Estimated by a model fitted to DFT

Formula & Functional & Remark & Ideal work of separation [J/m2] \\
\hline
NiAl(110)/B6P(0001) & estimated r2SCAN+rVV10 & this method failed a lab check: work of separation & 3.3 \\
FeP2(101)/ZnGa2O4(100) & estimated r2SCAN+rVV10 & - & 2.1 \\
ZrTe(10-10)/AlB2-type YSi2(10-11) & estimated r2SCAN+rVV10 & - & 0.6 \\
Ra(100)/La2SiO5(100) & estimated r2SCAN+rVV10 & this method failed a lab check: work of separation & 0.7 \\
MgH2(110)/CaIr2P2(0001) & estimated r2SCAN+rVV10 & - & 1.3 \\
cubic SrZrO3(100)/ZnGeAs2(100) & estimated r2SCAN+rVV10 & - & 1.2 \\
Nb3Sn(111)/Ir4Si5(100) & estimated r2SCAN+rVV10 & - & 3.5 \\
Cd(0001) on top of graphite-type C(0001) & estimated r2SCAN+rVV10 & this method failed its lab check & 0.4 \\
hexagonal C(0001)/CdCN2(11-20) & estimated r2SCAN+rVV10 & this method failed a lab check: work of separation & 0.4 \\
hexagonal Co(10-10)/LiH(100) & estimated r2SCAN+rVV10 & this method failed a lab check: work of separation & 1.3 \\
NbIr(100)/LaBi(100) & estimated r2SCAN+rVV10 & - & 2.6 \\
ThSe(100)/CsF(100) & estimated r2SCAN+rVV10 & this method failed a lab check: work of separation & 0.7 \\
Al(001) on Si-ended Mo5Si3(110) (W5Si3 structure) & estimated r2SCAN+rVV10 & this method has passed no lab check, and failed one on pairs that react & 2.1 \\
Ru(0001) on YB2(10−11) (aluminium diboride structure) & estimated r2SCAN+rVV10 & this method has passed no lab check, and failed one on pairs that react & 3.9 \\
Y6WO12(11-20)/ScCl3(0001) & estimated r2SCAN+rVV10 & - & 0.3 \\
Ba2BiSbO6(10-11)/MgMoN2(10-10) & estimated r2SCAN+rVV10 & - & 1.7 \\